Please note that all values here are machine-learned estimates of the indicated method's results, not actual calculations or measurements. Some random noise has been added.

Evaluating the segregation energy (dopant energy at the best interface site minus that inside the semiconductor) for an interface between Pb (fcc) and SiGe(110) containing C at a site normally held by Si (remark: an idealized interface) with estimated r2SCAN gives -0.3 eV.
This section concerns a pair of adjacent defects in SiGe, ordered as zinc blende (the real alloy is random) comprising As at a site normally held by Si and the Pd-on-Si substitution, whose neutral binding energy (referenced to the two isolated neutral defects, positive if pairing is favoured) in estimated HSE06 is about 1.4 eV.
Estimated HSE06 | a vacancy whose nearest neighbours include one C in Ge with an extra Cl atom between lattice sites attached | interstitial trapping energy (energy before capture minus energy after, neutral charge states throughout) | 3.3 eV
At the estimated HSE06 level, the trap binding energy (last interstitial only, all species neutral, positive if trapped) for a vacancy decorated with two P on adjacent substitutional sites in Si (Fd-3m) after capturing the Co interstitial is 3.7 eV.
With exchange and correlation described by estimated HSE06, the pair binding energy (energy of the isolated neutral defects minus that of the neutral pair) for Cd substituting for Te next to the Al-on-Te substitution in monolayer MoTe2 is 1.0 eV.
For Zr-ended CaZrO3(010) (orthorhombic perovskite structure) coated with Ag(111), with 1/4 ML of C at the boundary (remark: not checked against measurements), the relaxed film-substrate work of separation at the estimated r2SCAN level of theory is 1.0 J/m².
The estimated r2SCAN interface segregation energy (lowest-energy interface site minus semiconductor bulk site) for substitutional Ge on the Si site located at the Si(001)/amorphous Si0.9Ge0.1O2 boundary (remark: an idealized interface; a learned potential made the glass) is -0.15 eV.
For a system consisting of a vacancy whose nearest neighbours include one C and two In in silicon, the estimated HSE06 total neutral-cluster binding energy is about 3.94 eV.
